Predictions of a model fitted to DFT (not simulated directly).

Th3SnNb4 (Fdd2) | ML-hybrid DFT (HSE06) | predicted bandgap: 0.0 eV
AgZn3GaS5 (P1), As on S's site | ML-r2SCAN with HSE06 band edges (remark: further charges may be stable) | (0/−1) CTL above the VBM: 1.0 eV
Y12Zr6Ni20Ge31 (P63mc), neutral v(Ni) defect, μ_Ni at the Ni-rich limit | ML-DFT (r2SCAN) | defect formation energy: 0.5 eV
SrLaPdPt (Amm2) | ML-DFT (r2SCAN) | modulus of rigidity: 24 GPa
BaAu2SnS4 (C2221), Sb(Sn) defect | ML-r2SCAN+rVV10 with HSE06 band edges (remark: further charges may be stable) | (0/−1) CTL above the VBM: 0.9 eV
ZnSO4 (Cmcm) | ML-DFT (r2SCAN) | formation energy from the elements: -1.6 eV/atom
Er2TeS2 (Pmn21), F(Te) defect | ML-hybrid DFT (HSE06) (remark: further charges may be stable; 4f levels left out) | (+1/0) CTL above the VBM: 1.8 eV
As4SnGe2Se (P-6m2) | ML-DFT (r2SCAN) | bare plasma frequency ω_pl: 2.6 eV
manganese in copper at 500 K | ML-DFT (r2SCAN) | grain-boundary segregation free energy ΔG_seg: -0.2 eV
Sb2Te3 monolayer on a Ti(0001) electrode | ML-r2SCAN+rVV10 | unrelaxed W_sep: 4.0 J m⁻²
AgMnS2 (Cm), neutral Ag vacancy, Ag-rich | ML-DFT (r2SCAN) | defect formation energy: 0.6 eV
Sr4CaSi2P6 (I-4) | ML-r2SCAN+rVV10 (remark: without LO-TO splitting) | maximum zone-center phonon frequency (no LO-TO splitting): 479 cm-1